# Properties predicted by machine learning (not simulated directly)

melt-quenched amorphous In$_{0.41}$Sn$_{0.28}$Zn$_{0.17}$Mg$_{0.14}$O$_{1.48}$; ML-r2SCAN+rVV10 (remark: a learned potential made the glass); volumetric mass density 6.26 g/cc
amorphous B49Zr28Si23; ML-r2SCAN meta-GGA (remark: a learned potential made the glass); volumetric mass density 5.18 g/cc
melt-quenched amorphous silicon phosphorus zirconium oxynitride (P/(Si+P+Zr) = 0.12, Zr/(Si+P+Zr) = 0.07, N/(N+O) = 0.1); ML-r2SCAN+rVV10 (remark: a learned potential made the glass); volumetric mass density 2.51 g/cc
amorphous Zr64B14Hf22; ML-r2SCAN meta-GGA (remark: a learned potential made the glass); volumetric mass density 8.02 g/cc
amorphous Sr51Ca49 oxide; ML-r2SCAN+rVV10 (remark: a learned potential made the glass); volumetric mass density 3.69 g/cc
amorphous Ge21In46Te33; ML-r2SCAN+rVV10 (remark: a learned potential made the glass); volumetric mass density 6.04 g/cc
melt-quenched amorphous Ge$_{0.43}$Te$_{0.32}$Se$_{0.25}$; ML-r2SCAN+rVV10 (remark: a learned potential made the glass); volumetric mass density 5.09 g/cc
melt-quenched amorphous Mg$_{0.62}$B$_{0.38}$O$_{1.19}$; ML-r2SCAN+rVV10 (remark: a learned potential made the glass); volumetric mass density 2.72 g/cc
melt-quenched amorphous phosphorus silicon aluminum oxynitride (Si/(P+Si+Al) = 0.32, Al/(P+Si+Al) = 0.17, N/(N+O) = 0.5); ML-r2SCAN+rVV10 (remark: a learned potential made the glass); volumetric mass density 2.87 g/cc
melt-quenched amorphous Hf$_{0.52}$Nb$_{0.48}$O$_{2.24}$; ML-r2SCAN+rVV10 (remark: a learned potential made the glass); volumetric mass density 6.75 g/cc
melt-quenched amorphous Sn$_{0.72}$Al$_{0.16}$Si$_{0.12}$O$_{1.92}$; ML-r2SCAN+rVV10 (remark: a learned potential made the glass); volumetric mass density 5.67 g/cc
melt-quenched amorphous Ta$_{0.84}$Hf$_{0.11}$Bi$_{0.05}$O$_{2.4}$; ML-r2SCAN+rVV10 (remark: a learned potential made the glass); volumetric mass density 7.79 g/cc
amorphous In41Nb32Hf15Se12 oxide; ML-r2SCAN+rVV10 (remark: a learned potential made the glass); volumetric mass density 6.14 g/cc
melt-quenched amorphous silicon barium oxynitride (Ba/(Si+Ba) = 0.38, N/(N+O) = 0.12); ML-r2SCAN+rVV10 (remark: a learned potential made the glass); volumetric mass density 3.91 g/cc
amorphous Ga63Nb28Zn9 oxide; ML-r2SCAN+rVV10 (remark: a learned potential made the glass); volumetric mass density 4.94 g/cc
melt-quenched amorphous Ta$_{0.74}$Y$_{0.26}$O$_{2.24}$; ML-r2SCAN+rVV10 (remark: a learned potential made the glass); volumetric mass density 7.28 g/cc
melt-quenched amorphous Ge$_{0.25}$Te$_{0.23}$S$_{0.52}$; ML-r2SCAN+rVV10 (remark: a learned potential made the glass); volumetric mass density 3.52 g/cc
melt-quenched amorphous Sn$_{0.71}$Sr$_{0.15}$In$_{0.14}$O$_{1.78}$; ML-r2SCAN+rVV10 (remark: a learned potential made the glass); volumetric mass density 6.26 g/cc
amorphous Al43Hf41W16 oxide; ML-r2SCAN+rVV10 (remark: a learned potential made the glass); volumetric mass density 6.56 g/cc
melt-quenched amorphous Ti$_{0.54}$Hf$_{0.46}$O$_2$; ML-r2SCAN+rVV10 (remark: a learned potential made the glass); volumetric mass density 6.63 g/cc
melt-quenched amorphous K$_{0.78}$Ti$_{0.13}$Si$_{0.09}$O$_{0.83}$; ML-r2SCAN+rVV10 (remark: a learned potential made the glass); volumetric mass density 3.04 g/cc
melt-quenched amorphous B$_{0.3}$Al$_{0.27}$Si$_{0.25}$Ca$_{0.18}$O$_{1.54}$; ML-r2SCAN+rVV10 (remark: a learned potential made the glass); volumetric mass density 2.51 g/cc
melt-quenched amorphous Zn$_{0.6}$Si$_{0.22}$W$_{0.14}$In$_{0.04}$O$_{1.52}$; ML-r2SCAN+rVV10 (remark: a learned potential made the glass); volumetric mass density 5.16 g/cc
amorphous Ti43Zr29Ta28 oxide; ML-r2SCAN+rVV10 (remark: a learned potential made the glass); volumetric mass density 5.69 g/cc
a-Fe$_{0.81}$Co$_{0.11}$P$_{0.08}$; ML-r2SCAN meta-GGA (remark: a learned potential made the glass); volumetric mass density 7.54 g/cc
melt-quenched amorphous Hf$_{0.55}$La$_{0.45}$O$_{1.78}$; ML-r2SCAN+rVV10 (remark: a learned potential made the glass); volumetric mass density 7.87 g/cc
melt-quenched amorphous Lu$_{0.69}$Pb$_{0.2}$Zn$_{0.11}$O$_{1.34}$; ML-r2SCAN+rVV10 (remark: a learned potential made the glass); volumetric mass density 8.84 g/cc
melt-quenched amorphous hafnium silicon zirconium oxynitride (Si/(Hf+Si+Zr) = 0.29, Zr/(Hf+Si+Zr) = 0.06, N/(N+O) = 0.5); ML-r2SCAN+rVV10 (remark: a learned potential made the glass); volumetric mass density 7.90 g/cc
amorphous Si38Co37Li14P11 oxide; ML-r2SCAN+rVV10 (remark: a learned potential made the glass); volumetric mass density 3.14 g/cc
amorphous Si59Ba41 oxynitride with 20% N; ML-r2SCAN+rVV10 (remark: a learned potential made the glass); volumetric mass density 4.08 g/cc
amorphous Fe60Ta17Ni15W8; ML-r2SCAN meta-GGA (remark: a learned potential made the glass); volumetric mass density 11.25 g/cc
melt-quenched amorphous silicon boron oxynitride (B/(Si+B) = 0.17, N/(N+O) = 0.1); ML-r2SCAN+rVV10 (remark: a learned potential made the glass); volumetric mass density 2.21 g/cc